Task: estimate the ML-r2SCAN+rVV10 with HSE06 band edges result for I-4 Cu2ZnGeTe4(001) on I-42d CuGaSe2(110).
Answer: hole barrier from Cu2ZnGeTe4 into CuGaSe2 0.4 eV

Q: What does ML-r2SCAN+rVV10 with HSE06 band edges give for a film of KI(100) on hexagonal MoTe2(0001), coincidence cell 2?
A: The hole barrier from KI into MoTe2 is -1.0 eV.

Q: What does ML-r2SCAN+rVV10 with HSE06 band edges give for a film of LiF(100) on cubic ZnS(110), coincidence cell 2?
A: The hole barrier from LiF into ZnS is -3.8 eV.

Q: What does ML-r2SCAN+rVV10 with HSE06 band edges give for a film of ZnSe(111)A on WSe2(0001)?
A: The hole barrier from ZnSe into WSe2 is 0.0 eV.

Q: What does ML-r2SCAN+rVV10 with HSE06 band edges give for a film of Ca4P2O(001) on Li2O(111)?
A: The hole barrier from Ca4P2O into Li2O is 2.5 eV.

Task: estimate the ML-r2SCAN+rVV10 with HSE06 band edges result for P-3m1 MgBr2(0001) on R-3c GaF3(10-14).
Answer: hole barrier from MgBr2 into GaF3 4.7 eV

Q: What does ML-r2SCAN+rVV10 with HSE06 band edges give for a film of CdAs2O6(10-12) on cubic GaN(110)?
A: The hole barrier from CdAs2O6 into GaN is -1.9 eV.

Q: What does ML-r2SCAN+rVV10 with HSE06 band edges give for a film of SrIn2P2(0001) on BaI2(001)?
A: The hole barrier from SrIn2P2 into BaI2 is 2.1 eV.

Q: What does ML-r2SCAN+rVV10 with HSE06 band edges give for a film of Ba4As2O(001) on SnTe(111)?
A: The hole barrier from Ba4As2O into SnTe is -0.6 eV.

Task: estimate the ML-r2SCAN+rVV10 with HSE06 band edges result for Pnma YF3(101) on F-43m BeS(111)B.
Answer: hole barrier from YF3 into BeS -5.2 eV

Q: What does ML-r2SCAN+rVV10 with HSE06 band edges give for a film of Cu2SiSe3(010) on AlInAs2(100) [zincblende (110)], coincidence cell 2?
A: The hole barrier from Cu2SiSe3 into AlInAs2 is 0.2 eV.

Q: What does ML-r2SCAN+rVV10 with HSE06 band edges give for a film of MgCl2(0001) on GaAs(100), coincidence cell 2?
A: The hole barrier from MgCl2 into GaAs is -4.6 eV.

Q: What does ML-r2SCAN+rVV10 with HSE06 band edges give for a film of cubic CsPbBr3(100) on CdP2(010), coincidence cell 4?
A: The hole barrier from CsPbBr3 into CdP2 is -0.1 eV.

Q: What does ML-r2SCAN+rVV10 with HSE06 band edges give for a film of cubic ZrO2(111) on ε-GaSe(0001)?
A: The hole barrier from ZrO2 into GaSe is -2.3 eV.

Q: What does ML-r2SCAN+rVV10 with HSE06 band edges give for a film of CuScO2(11-20) on ScAlO3(100)?
A: The hole barrier from CuScO2 into ScAlO3 is 2.4 eV.

Task: estimate the ML-r2SCAN+rVV10 with HSE06 band edges result for a film of CdCN2(01-12) on hexagonal BN(0001).
Answer: hole barrier from CdCN2 into BN 1.2 eV